Surrogate-model predictions

According to ML-r2SCAN+rVV10, a TiRu(111)/Li2Se(111) junction (remark: this method failed a lab check: work of separation) has a work of separation of 1.8 J m⁻².
According to ML-r2SCAN+rVV10, an Ag(110)/TiIr3(110) junction has a work of separation of 2.9 J m⁻².
According to ML-r2SCAN+rVV10, a PtSn2(110)/La3TaO7(001) junction (remark: this method failed a lab check: work of separation) has a work of separation of 0.8 J m⁻².
According to ML-r2SCAN+rVV10, a PdAs2(111)/CuAl2(110) junction has a work of separation of 2.4 J m⁻².
At the ML-r2SCAN+rVV10 level, a Hf3Si2(100)/ZnAl2O4(100) junction (remark: this method failed a lab check: work of separation) shows a work of separation of 2.8 J m⁻².
At the ML-r2SCAN+rVV10 level, Pm-3m MgPd(110) on Fd-3m LaMg2(100) shows a work of separation of 1.9 J m⁻².
According to ML-r2SCAN+rVV10, a RuAl(100)/Ir4Si5(001) junction has a work of separation of 6.3 J m⁻².
At the ML-r2SCAN+rVV10 level, the Pt(001)/TaN-terminated Ta2N(−12−11) interface (remark: this method has passed no lab check, and failed one on pairs that react) shows a work of separation of 5.4 J m⁻².